Approximate values: calculated results with some random noise added.

Method: approximate r2SCAN with HSE06 band edges; property: E$_{c}$ − E$_{F}$ at the interface; structure: TiNi$_{3}$ deposited on GaAs(110) (remark: this method failed its lab check); value: 0.66 eV.
In the case of cubic LuMg(100)/tetragonal In$_{2}$S$_{3}$(001) (remark: this method failed a lab check: a barrier's change between two metals on one substrate), the E$_{c}$ − E$_{F}$ at the interface from approximate r2SCAN+rVV10 with HSE06 band edges is -0.1 eV.
Checked the approximate r2SCAN with HSE06 band edges E$_{c}$ − E$_{F}$ at the interface for MgB$_{2}$ deposited on β-Ga$_{2}$O$_{3}$(100) (remark: this method failed its lab check) and got -0.25 eV.
The approximate r2SCAN+rVV10 with HSE06 band edges number for the E$_{c}$ − E$_{F}$ at the interface of tetragonal NbP(001)/trigonal GeO$_{2}$(10-11) (remark: this method failed a lab check: a barrier's change between two metals on one substrate) is 0.71 eV.
Going by approximate r2SCAN with HSE06 band edges, the E$_{c}$ − E$_{F}$ at the interface for Mo3Ga on c-BN(001) (remark: this method failed its lab check) should be about 3.93 eV.
If you need the E$_{c}$ − E$_{F}$ at the interface for NbIr$_{3}$ deposited on AlN(000-1) (remark: this method failed its lab check), approximate r2SCAN with HSE06 band edges gives 2.4 eV.
Property: E$_{c}$ − E$_{F}$ at the interface; system: LaPd$_{5}$ deposited on AlGaN$_{2}$(10-10) (remark: this method failed its lab check); approximate r2SCAN with HSE06 band edges value: about 2.26 eV.
Here the E$_{c}$ − E$_{F}$ at the interface for NiAl(110)/SnO$_{2}$(110) (rutile structure) is given by approximate r2SCAN+rVV10 with HSE06 band edges as -0.23 eV.
For Tb deposited on Ga$_{2}$AsP(001) (remark: this method failed a lab check: a barrier's change between two contacts on one III–V crystal; this method failed a lab check: a barrier's change between two nitrides or other such compounds on Si or Ge; 4f levels left out), the E$_{c}$ − E$_{F}$ at the interface expected from approximate r2SCAN with HSE06 band edges is 0.5 eV.
What does approximate r2SCAN with HSE06 band edges give for the E$_{c}$ − E$_{F}$ at the interface of VPd$_{2}$ deposited on ZnO(000-1) (remark: this method failed its lab check)? about 0.02 eV.
What does approximate r2SCAN with HSE06 band edges give for the E$_{c}$ − E$_{F}$ at the interface of IrSn deposited on 6H-SiC(000-1) (remark: this method failed its lab check)? 1.7 eV.
For the E$_{c}$ − E$_{F}$ at the interface for hexagonal MoP(10-10)/tetragonal Ba$_{2}$HfS$_{4}$(001) (remark: this method failed a lab check: a barrier's change between two metals on one substrate), the approximate r2SCAN+rVV10 with HSE06 band edges value is about -0.10 eV.
With exchange and correlation described by approximate r2SCAN+rVV10 with HSE06 band edges, the E$_{c}$ − E$_{F}$ at the interface for TiSi$_{2}$(001) [Fddd]/cubic HfO$_{2}$(111) (remark: this method failed a lab check: a barrier's change between two metals on one substrate) is 1.28 eV.
The approximate r2SCAN+rVV10 with HSE06 band edges functional places the E$_{c}$ − E$_{F}$ at the interface for W5Si3-type V$_{5}$Si$_{3}$(110)/rhombohedral SmSI(0001) (remark: this method failed a lab check: a barrier's change between two metals on one substrate; 4f levels left out) at 0.52 eV.
We report the approximate r2SCAN+rVV10 with HSE06 band edges E$_{c}$ − E$_{F}$ at the interface for tetragonal TaAs(001)/tetragonal TeO$_{2}$(100) (remark: this method failed a lab check: a barrier's change between two metals on one substrate) as 1.97 eV.
With approximate r2SCAN with HSE06 band edges, the E$_{c}$ − E$_{F}$ at the interface for ScCu deposited on GaAs(001) (remark: this method failed its lab check) is about 0.05 eV.
The approximate r2SCAN with HSE06 band edges functional places the E$_{c}$ − E$_{F}$ at the interface for NiB on Ge(111) (remark: this method failed its lab check) at 1.17 eV.
